Learned estimates of DFT results (not simulated directly):

Task: estimate the ML-r2SCAN+rVV10 result for the RuAl (110)/Al-ended aluminium diboride-structured AlB$_2$ (10$\bar{1}$4) interface (remark: this method failed a lab check).
Answer: ideal work of separation 3.4 J m⁻²

Q: What does ML-r²SCAN give for Na$_3$B$_4$C$_4$ (P$\bar{6}$m2, no. 187)?
A: The predicted energy band gap is 0.0 eV.

Q: What does ML-r²SCAN give for NiCuSb$_2$ (Pmma, no. 51)?
A: The predicted energy band gap is 0.0 eV.

Task: estimate the ML-r2SCAN+rVV10 result for Bi$_2$RuS$_4$ (R$\bar{3}$m, no. 166).
Answer: formation enthalpy -0.3 eV/atom

Task: estimate the ML-r2SCAN+rVV10 result for BiSnSe$_2$F (P4/nmm, no. 129).
Answer: hole effective mass m$_p$* 0.18 mₑ

Task: estimate the ML-r2SCAN with HSE06 band edges result for TaV2 on InAlP2(001) (remark: this method failed a lab check).
Answer: Schottky barrier to the conduction band 1.1 eV

Q: What does ML-r²SCAN give for the (0001) surface of Cs2Se2Te3 (R-3m)?
A: The ionization energy is 3.9 eV.

Q: What does ML-r2SCAN with HSE06 band edges give for Ni2Ga3 on AlAs(110) (remark: this method failed a lab check)?
A: The Schottky barrier to the conduction band is 0.9 eV.